At the ML-r²SCAN+rVV10 level, Ba2SnS4(110) surface [P-1, #2] shows an IP of 4.9 eV.